crystal  method  remark  W_sep [J/m2]
Fm-3m Pt(110) on Pbam Bi2Al4O9(001)  ML-r2SCAN+rVV10  this method failed a lab check  1.17
R-3m NaInSe2(01-12) on Fm-3m PbS(100)  ML-r2SCAN+rVV10  this method failed a lab check  0.30
K2SnCl6(111) on top of SrTiO3(110)  ML-r2SCAN+rVV10  this method failed a lab check  0.41
BaS(100) on top of Cs2ZrCl6(110)  ML-r2SCAN+rVV10  this method failed a lab check  0.22
MoP(10-11) on top of TaVO5(010)  ML-r2SCAN+rVV10  this method failed a lab check  1.26
RbO(001) on top of BAs(110)  ML-r2SCAN+rVV10  this method failed a lab check  0.43
RbNdO2(10-14) on top of Ge(111)  ML-r2SCAN+rVV10  this method failed a lab check  0.93
TaC(100) on top of ZrSi2(001), fit 3  ML-r2SCAN+rVV10  this method failed a lab check  1.82
SiC(110) (F-43m) on top of In2Si2O7(010)  ML-r2SCAN+rVV10  this method failed a lab check  2.43
Pn-3m Ag2O(110) on R-3c ZnCO3(10-14)  ML-r2SCAN+rVV10  this method failed a lab check  0.75
Cmcm VB(010) on I41/amd ZrSiO4(110)  ML-r2SCAN+rVV10  this method failed a lab check  2.03
YCuS2(101) on top of Ba2ZrS4(001)  ML-r2SCAN+rVV10  this method failed a lab check  0.67
tetragonal PbTiO3(100) on top of SrSi6N8(100)  ML-r2SCAN+rVV10  this method failed a lab check  2.36
Ca(111) on top of cubic La2O3(110)  ML-r2SCAN+rVV10  this method failed a lab check  1.13
Al(100) on top of NaCl(100), fit 2  ML-r2SCAN+rVV10  this method failed a lab check  0.24
TiIr3(110) on top of Pd7Se4(010)  ML-r2SCAN+rVV10  this method failed a lab check  3.54
BaS(100) on top of LaTe(100)  ML-r2SCAN+rVV10  this method failed a lab check  0.70
CoSi(100) on top of AlBN2(112) (P-4m2) [zincblende (110)]  ML-r2SCAN+rVV10  this method failed a lab check  1.77
NiSi2(110) on top of CoAl(110)  ML-r2SCAN+rVV10  this method failed a lab check  3.67
SrO(100) on top of Ni2Si(001), fit 2  ML-r2SCAN+rVV10  this method failed a lab check  1.57
cubic GaN(110) on top of Sr2TiO4(110)  ML-r2SCAN+rVV10  this method failed a lab check  1.56
HoS(100) on top of cubic GaN(111)A  ML-r2SCAN+rVV10  this method failed a lab check  2.77
TiSi2(021) (Cmcm) on top of LuS(100)  ML-r2SCAN+rVV10  this method failed a lab check  1.67
Pb2ZrTiO6(110) [perovskite (100)] on top of Ba2Nb5O9(001)  ML-r2SCAN+rVV10  this method failed a lab check  2.77
LiF(100) on top of As2Te3(001)  ML-r2SCAN+rVV10  this method failed a lab check  0.20
ZrSi2(021) on top of Zr5Te6(10-10)  ML-r2SCAN+rVV10  this method failed a lab check  1.59
Mo2GaC(10-10) on top of AlInN2(100) [wurtzite (11-20)]  ML-r2SCAN+rVV10  this method failed a lab check  1.70
La2TiO5(100) on top of Co2FeAl(110)  ML-r2SCAN+rVV10  this method failed a lab check  1.63
Im-3m V(110) on F-43m GaN(100)  ML-r2SCAN+rVV10  this method failed a lab check  5.74
ScB2(10-11) on top of ThSe2(001), fit 2  ML-r2SCAN+rVV10  this method failed a lab check  1.41
NaScO2(10-14) on top of Zn2PN3(100)  ML-r2SCAN+rVV10  this method failed a lab check  1.30
SnSe2(0001) on top of SrAu2O4(112)  ML-r2SCAN+rVV10  this method failed a lab check  0.88